compound & symmetry & case & method & remark & result \\
\hline
selenium-sulfur glass (62 at.% Se and 38 at.% S) & - & - & ML-r2SCAN meta-GGA & a learned potential made the glass & low-frequency dielectric constant 6.43 \\
Zr3Pt2CuGaSn2 & P1 & neutral Cu vacancy, Cu-rich & ML-r2SCAN meta-GGA & - & energy of formation 2.03 eV \\
rhombohedral NdBaPO & #166 & - & ML-r2SCAN meta-GGA & - & me* 0.59 mₑ \\
hexagonal Nb₂AlC & #194 & neutral carbon-site vacancy (V_C), at the C-rich extreme & ML-r2SCAN meta-GGA & - & energy of formation 2.34 eV \\
Hf2Ga on GaSb(110) & - & - & ML-r2SCAN meta-GGA & - & interface energy per unit area 0.63 J/m2 \\
cubic BAs(110) on top of antifluorite Li₂O(111) & - & - & ML-r2SCAN+rVV10 & this method failed a lab check & work of separation (WoS) 0.31 J/m2 \\
tetragonal barium disulfide (BaS₂) & #140 & (001) surface plane & ML-r2SCAN+rVV10 & - & E_surf 0.75 J/m2 \\
B₀.₇₂₁N₀.₂₇₉:H glass (57 at.% H, 2.896 g/cc) & - & - & ML-r2SCAN+rVV10 & a learned potential made the glass & formation energy relative to the pure elements -0.01 eV/atom \\
indium-germanium-selenium glass (24 at.% In, 23 at.% Ge and 53 at.% Se) & - & - & ML-r2SCAN+rVV10 & a learned potential made the glass & formation energy relative to the pure elements -0.35 eV/atom \\
ML PdS₂ supported on As(011̄2) & - & - & ML-r2SCAN+rVV10 & - & rigid work of separation 0.34 J/m2 \\
Ga3AlO6 & R-3 & Si on Ga's site & ML-r2SCAN with HSE06 band edges & further charges may be stable & (+1/0) charge transition level above the VBM 5.30 eV \\
amorphous B59H16Co19N6 at 2.484 g/cm³ & - & - & ML-r2SCAN+rVV10 & a learned potential made the glass & formation energy relative to the pure elements 0.06 eV/atom \\
BaSiF6 & R-3m & O on F's site & ML-HSE06 hybrid DFT & further charges may be stable & (+1/0) charge transition level above the VBM 1.58 eV \\
triclinic Ga₇WSi₈O₂₈ & #1 & (010) surface plane, from the bulk band edges & ML-HSE06 hybrid DFT & - & valence band maximum below the vacuum level 5.81 eV \\
cubic MgHfIrPd & #216 & - & ML-r2SCAN meta-GGA & - & bare plasma frequency ωpl 5.83 eV \\
orthorhombic K₃Mn₂H₂Cl₅ & #71 & - & ML-r2SCAN+rVV10 & - & me* 6.2 mₑ \\
orthorhombic sodium metagallate (NaGaO₂) & #33 & sodium-site vacancy (V_Na) & an ML model of the study of a defect (r2SCAN, against HSE06's band edges, with one trapped carrier's self-interaction removed) & further charges may be stable & defect formation energy E_f (EF at midgap, most favorable chemical potentials) 1.43 eV \\
orthorhombic barium titanium trisulfide (BaTiS₃) & #62 & - & ML-r2SCAN and r2SCAN+rVV10 & - & ε(0) 99 \\
tetragonal TcCuAl₂ & #123 & - & ML-r2SCAN, from the Fermi surface & - & ⟨ħω_p⟩ 4.97 eV \\
LaGeBO5 & P31 & Ru on Ge's site & ML-r2SCAN with HSE06 band edges & further charges may be stable & (0/-1) charge transition level above the VBM 3.86 eV \\
SrCdGeSe4 & Ama2 & (110) surface & ML-r2SCAN+rVV10 & - & valence band maximum below the vacuum level 6.15 eV \\
rhombohedral As₈Se₃ & #166 & - & ML-rVV10 & - & formation energy per atom -0.04 eV/atom \\
monoclinic Sr₄Ti₅Si₄O₂₂ & #12 & - & ML-r2SCANh & - & ε(0) 23.2 \\
Cs2LiGdCl6 & P-4m2 & - & ML-r2SCAN+rVV10 & - & hole effective mass 2.81 mₑ \\